Estimates, from a fitted model

The material of interest, P₃Ru, has an ML-estimated thermal conductivity of 10.9 W m⁻¹ K⁻¹.
The material of interest, Pt₂Ru₂Bi₆Al₃Y, has an ML-estimated thermal conductivity of 2.92 W m⁻¹ K⁻¹.
The material of interest, LiZr2PdF11, has an ML-estimated thermal conductivity of 2.15 W m⁻¹ K⁻¹.
The material of interest, the Ba-Yb-Bi compound Ba₂YbBi₂, has an ML-estimated thermal conductivity of 0.85 W m⁻¹ K⁻¹.
The material of interest, RbSb₃S₅ (#14), has an ML-estimated thermal conductivity of 1.72 W m⁻¹ K⁻¹.
The material of interest, AsSe4Au, has an ML-estimated thermal conductivity of 1.76 W m⁻¹ K⁻¹.
The material of interest, diphosphorus trisulfide (P₂S₃) (#62), has an ML-estimated thermal conductivity of 2.63 W m⁻¹ K⁻¹.
The material of interest, Li5.97Cs0.03SrBr8, has an ML-estimated thermal conductivity of 0.51 W m⁻¹ K⁻¹.
The material of interest, Rb3BO3, has an ML-estimated thermal conductivity of 0.97 W m⁻¹ K⁻¹.
The material of interest, Cd2Rh, has an ML-estimated thermal conductivity of 127 W m⁻¹ K⁻¹.
The material of interest, Li6InSbTe6, has an ML-estimated thermal conductivity of 0.64 W m⁻¹ K⁻¹.